Rough figures, taken from calculations and perturbed at random

{"compound": "β-Ga2O3", "space_group": "C2/m", "system": "Mg_Ga substitutional defect next to an interstitial H atom", "method": "approximate HSE06", "binding energy in the neutral charge state [eV]": 4.22}
{"compound": "wurtzite GaN", "system": "Al on Ga's site next to interstitial Li", "method": "approximate HSE06", "E_B (neutral) [eV]": -0.2}
{"compound": "HfO2", "space_group": "Pca21", "system": "nearest-neighbour pair of one Ta atom in place of a host Hf atom and a single Zr atom replacing Hf", "method": "approximate HSE06", "binding energy (Fermi level at the host's own trapped hole's level) [eV]": -0.13}
{"compound": "silicon", "system": "N_Si-Se_Si complex", "method": "approximate HSE06", "binding energy for E_F pinned at the valence band's top [eV]": 1.49}
{"compound": "Hf0.5Zr0.5O2 in hafnia's polar orthorhombic form, with Hf and Zr in alternate (001) planes", "system": "Ga_Hf-Ti_Hf pair", "method": "approximate HSE06", "binding energy for Ga_Hf(-1) + Ti_Hf(-2) → Ga_Hf–Ti_Hf(-3) [eV]": -0.02}
{"compound": "zinc-blende GaAs", "system": "C_As substitution next to a N_As substitution", "method": "approximate HSE06", "binding energy evaluated at the valence band's top [eV]": -0.1}
{"compound": "cubic BN", "system": "complex of a Be_B substitution and Be substituting for B", "method": "approximate HSE06", "reaction energy gain for Be_B(-1) + Be_B(-1) → Be_B–Be_B(-2) [eV]": -1.16}
{"compound": "4H-SiC", "system": "nearest-neighbor pair of a N atom occupying a C site and a Cl_C substitution", "method": "approximate HSE06", "binding energy of the +1 complex [eV]": 0.42}
{"compound": "SiGe, ordered as zinc blende (the real alloy is random)", "system": "nearest-neighbour pair of the V_Ge defect and one H atom in an interstitial position", "method": "approximate HSE06", "remark": "v_Ge–H_i(-2) can rearrange into a lower defect; v_Ge(-3) can rearrange into a lower defect", "binding energy when E_F lies at the conduction band's bottom [eV]": 1.2}
{"compound": "rhombohedral LaAlO3", "system": "Sr occupying one La site adjacent to a vacant La site", "method": "approximate HSE06", "binding energy (positive if they attract) (Sr_La(-1) + v_La(-2) → Sr_La–v_La(-3)) [eV]": -0.14}
{"compound": "alpha-Al2O3", "system": "Ga on Al's site next to interstitial H", "method": "approximate HSE06", "binding energy (positive if they attract) (Ga_Al(0) + H_i(-1) → Ga_Al–H_i(-1)) [eV]": 0.17}
{"compound": "cubic Sc2O3", "system": "nearest-neighbour pair of interstitial H and Si on the Sc sublattice", "method": "approximate HSE06", "binding energy (positive if they attract) (Si_Sc(+1) + H_i(+1) → Si_Sc–H_i(+2)) [eV]": -0.01}
{"compound": "InGaZnO4", "space_group": "P2/m", "system": "Mg on Zn's site next to interstitial O, an ordered alloy", "method": "approximate HSE06", "stabilization energy of the pair in Mg_Zn(0) + O_i(+1) + h⁺ → Mg_Zn–O_i(+2) [eV]": 0.21}
{"compound": "bixbyite In2O3", "system": "first-neighbour pair formed by the O monovacancy and Ti on the In sublattice", "method": "approximate HSE06", "binding energy for all-neutral constituents [eV]": 0.16}
{"compound": "2H-MoS2", "space_group": "P63/mmc", "system": "Ta on Mo's site next to a vacancy of S", "method": "approximate HSE06", "E_B (neutral) [eV]": 0.25}
{"compound": "zircon, ZrSiO4", "system": "substitutional N on the O site immediately neighbouring a single Al atom replacing Si", "method": "approximate HSE06", "fixed-charge binding energy for Al_Si(-1) + N_O(-1) → Al_Si–N_O(-2) [eV]": -1.18}